Estimated by a model fitted to DFT

HfZrO4 (Pc), Mg on Zr's site next to P on Zr's site, an ordered alloy; ML-estimated DFT-HSE06 (remark: shallow levels aren't counted); charge-state transition level (-3/-5) referenced to the VBM: 5.22 eV
ZnO, P(Zn)–H(i); estimated DFT-HSE06; Eb (> 0 is attractive) for neutral pair from neutral constituents: 0.23 eV
zircon (ZrSiO4), Hf(Si)–In(Zr); ML-estimated DFT-HSE06; Eb (> 0 is attractive) for Hf(Si)^0 + In(Zr)^-1 → (Hf(Si)–In(Zr))^-1: 0.1 eV
monoclinic HfO2, pair made of a N interstitial defect and a vanadium interstitial defect; ML-DFT-HSE06; Eb (> 0 is attractive) for neutral pair from neutral constituents: 3.39 eV
Si, Au(Si)–Cu(i); ML-estimated DFT-HSE06 (remark: shallow levels aren't counted); charge-state transition level (+1/0) under the CBM: 0.83 eV
wurtzite BeO (P63mc, No. 186), interstitial P diffusion, q = +5; surrogate DFT-r2SCAN; migration barrier: 3.25 eV
zinc-blende GaAs (F-43m), Ga on As's site next to Mn on Ga's site; ML-predicted DFT-HSE06 (remark: shallow levels aren't counted); charge-state transition level (0/-1) referenced to the VBM: 0.5 eV
AlN, N(Al)–Y(Al); ML-estimated DFT-HSE06; Eb (> 0 is attractive) for N(Al)^+1 + Y(Al)^0 → (N(Al)–Y(Al))^+1: 0.69 eV
rhombohedral YOF (R-3m, No. 166), interstitial Ar diffusion, q = 0; surrogate DFT-r2SCAN; migration barrier: 1.22 eV
tetragonal SrTiO3 (I4/mcm, No. 140), Ca(Ti)–N(i); ML-estimated DFT-HSE06 (remark: shallow levels aren't counted); charge-state transition level (0/-1) referenced to the VBM: 1.56 eV
InGaZnO4 (P2/m, No. 10), N(O)–Si(O), atomically ordered alloy; surrogate DFT-HSE06; Eb (> 0 is attractive) for neutral pair from neutral constituents: 1.35 eV
AlAs, N(As)–V(As); ML-DFT-HSE06 (remark: shallow levels aren't counted); charge-state transition level (+3/+1) referenced to the VBM: 0.3 eV
4H-SiC, Fe(i)–N(i); surrogate DFT-HSE06; Eb (> 0 is attractive) for neutral pair from neutral constituents: 1.96 eV
β-Ga2O3, Br(O)–Ga(i); ML-predicted DFT-HSE06; Eb (> 0 is attractive) for neutral pair from neutral constituents: -0.32 eV
sapphire (Al2O3), Mo(Al)–Cu(i); ML-DFT-HSE06; Eb (> 0 is attractive) for neutral pair from neutral constituents: 2.82 eV
ZnSe, interstitial Ge diffusion, q = -2; surrogate DFT-r2SCAN; migration barrier: 0.93 eV